According to ML-r2SCAN+rVV10, amorphous 61.1HfO₂–33.7SiO₂–5.3Al₂O₃ (mol%) (remark: a learned potential made the glass) has a Young's modulus of 114 GPa.

At the ML-r2SCAN+rVV10 level, amorphous 54In₂O₃–38.7SiO₂–7.3Ga₂O₃ (mol%) (remark: a learned potential made the glass) shows a Young's modulus of 97 GPa.

At the ML-r2SCAN+rVV10 level, amorphous N66Hf34 oxide (remark: a learned potential made the glass) shows a Young's modulus of 59 GPa.

According to ML-r2SCAN+rVV10, amorphous 88Ga₂O₃–12Al₂O₃ (mol%) (remark: a learned potential made the glass) has a Young's modulus of 121 GPa.

At the ML-r2SCAN+rVV10 level, a-Bi₅₀As₈Se₄₂ (remark: a learned potential made the glass) shows a Young's modulus of 26.0 GPa.

According to ML-r2SCAN+rVV10, amorphous 85.1HfO₂–12.1Y₂O₃–2.9Al₂O₃ (mol%) (remark: a learned potential made the glass) has a Young's modulus of 142 GPa.

At the ML-r2SCAN+rVV10 level, amorphous Ge36Sb32Se32 (remark: a learned potential made the glass) shows a Young's modulus of 34.1 GPa.

According to ML-r2SCAN+rVV10, a-Zn₀.₄₄Hf₀.₃₉Al₀.₁₇O₀.₈N₀.₄₅ (remark: a learned potential made the glass) has a Young's modulus of 130 GPa.

At the ML-r2SCAN+rVV10 level, amorphous 87.4Ga₂O₃–6.8Ta₂O₅–5.8ZrO₂ (mol%) (remark: a learned potential made the glass) shows a Young's modulus of 114 GPa.

At the ML-r2SCAN+rVV10 level, amorphous 37.1PbO–33SiO₂–26.8TiO₂–3.1P₂O₅ (mol%) (remark: a learned potential made the glass) shows a Young's modulus of 50.8 GPa.

At the ML-r2SCAN+rVV10 level, amorphous Pd94W6 oxide (remark: a learned potential made the glass) shows a Young's modulus of 72 GPa.

At the ML-r2SCAN+rVV10 level, a-Ge₈₆Mo₁₄ (mass density 2.450 g cm⁻³) (remark: a learned potential made the glass) shows a Young's modulus of 103 GPa.

According to ML-r2SCAN+rVV10, amorphous 80SnO₂–11.1Ga₂O₃–8.9WO₃ (mol%) (remark: a learned potential made the glass) has a Young's modulus of 121 GPa.

At the ML-r2SCAN+rVV10 level, amorphous Sb9Te39Ge52 (remark: a learned potential made the glass) shows a Young's modulus of 33.9 GPa.

At the ML-r2SCAN+rVV10 level, amorphous Al57Sn26Zn17 oxide (remark: a learned potential made the glass) shows a Young's modulus of 141 GPa.

At the ML-r2SCAN+rVV10 level, amorphous Co69P20B11 oxide (remark: a learned potential made the glass) shows a Young's modulus of 74 GPa.